{"formula": "Cd2TeS", "sg": "P-4m2, tetragonal", "case": "S_Cd center", "xc": "ML-HSE06", "remark": "further charges may be stable", "acceptor ionization energy (0/1−) [eV]": 1.09}
{"formula": "RhGeTe3", "sg": "R-3, rhombohedral", "case": "C_Te center", "xc": "ML-r²SCAN+rVV10 with HSE06 band edges", "remark": "further charges may be stable", "acceptor ionization energy (0/1−) [eV]": 0.25}